Estimates, from a fitted model

Columns: ML-estimated Debye temperature [K]; ML-estimated melting point T_m [kelvins]; ML-estimated bulk modulus B [GPa]
GaPdBa: 171 1105 46.6
CeRh2Sb2: 250 1650 109
Pb0.4Sn0.54O0.46S0.6: 193 1003 31.8
LaNdNiO4: 398 2147 134
Sn3AlNi2: 314 1147 103
SrPd2Zn2: 231 1127 77
HfPSe: 329 1824 108
H6PdC4S6: 211 469 10.3